Estimates, from a fitted model

# ML-estimated C11 [gigapascals]; ML-estimated thermal expansion coefficient [10⁻⁶/K]; ML-estimated formation enthalpy [eV/atom]; ML-estimated rigidity [GPa]
EuTlIn2Te5 45.8, 16, -0.74, 13
PrGa3 117, 17, -0.61, 41
Sn0.78Al0.22O2 309, 4.7, -2.20, 100
Ho0.99Tm0.01 77, 10, -0.08, 27
NbPS4 63, 17, -0.68, 15
Pr3Al5O12 293, 7.6, -3.61, 100
KCsCl2 37.9, 40, -2.28, 9
Ag6CdH8 75, 26, 0.19, 18
europium(III) bromide 41.7, 24, -2.03, 11
Ti(WO4)2 151, -8, -2.46, 33
Mo5HSi2 423, 8, -0.34, 120
Nd2Ta2Mo2PbO13 239, 7.6, -2.81, 66
rubidium hafnium chloride 25.1, 34, -2.30, 8.0
Ho0.05Y0.95B5.7 [Pm-3m] 452, 6.1, -0.45, 79
MgSiH6 43.5, 15, 0.00, 21
Gd(SH)3 56, 16, -0.99, 18